# Estimates from a network trained on simulations for known or invented materials

PtS2 (0001)/PbS (100) heterojunction, fit 2 / ML-r2SCAN+rVV10 with HSE06 band edges / E_v(film) - E_v(substrate) -0.94 eV
tetragonal Y4Gd9SbTe15 (space group P4bm) / ML-r²SCAN / bulk resistivity at room temperature 52 μΩ·cm
amorphous SiN0.19O1.71 on Ge / ML-r2SCAN with hybrid band edges (remark: a learned potential made the glass; this method failed a lab check) / E_c(insulator) - E_c(semiconductor) 4.21 eV
SrTiO3 (100)/RbNbO3 (010) [Amm2], fit 4 / ML-r2SCAN+rVV10 (remark: this method failed a lab check) / W_sep 1.13 J m-2
orthorhombic Cd2BaTe3 (space group Imm2), carriers: electrons / ML-HSE06 with spin-orbit coupling where it matters, over all directions / conduction-band effective mass 0.225 m₀
orthorhombic Co6V3PrP5 (space group Pmmn) / ML-r²SCAN / bulk resistivity at room temperature 138 μΩ·cm
GaSb0.8125As0.1875–AlAs heterointerface on a (001) GaAs substrate / ML-HSE06 with spin–orbit coupling (remark: this method failed a lab check) / E_c(second layer) - E_c(first layer) -0.12 eV
a-Ge21Sb30Se40S9 / ML-r2SCAN+rVV10 (remark: a learned potential made the glass) / energy of formation ΔE_f -0.12 eV per atom